Neural-network predictions for real and hypothetical materials (not calculations)

Within ML-HSE06, Na<sub>2</sub>AuTeO<sub>6</sub> [#2] is found to have a predicted VBM–CBM gap of 2.49 eV.

Fm-3m VH2(111) on I4/mmm Ba3In2O6(001) was studied in ML-r2SCAN+rVV10 with HSE06 band edges (remark: this method failed a lab check), where its Schottky barrier height for electrons equals -0.29 eV.

Within ML-r2SCAN, AgH<sub>3</sub>Te<sub>5</sub>O<sub>3</sub>Se [#2] is found to have a hole effective mass of 0.85 m_e.

Cu2GeO4 [Pbcn] was studied in ML-HSE06, where its predicted VBM–CBM gap equals 3.67 eV.